{"compound": "Si0.64La0.3Ti0.06O1.85 glass", "method": "an ML model of a learned potential", "volumetric mass density [g/cm3]": 3.60}
{"compound": "In0.875Al0.125As/CdSe on InP(001)", "method": "ML-HSE06+SOC", "remark": "this method failed a lab check", "conduction band offset of the second layer with respect to the first layer [eV]": -0.06}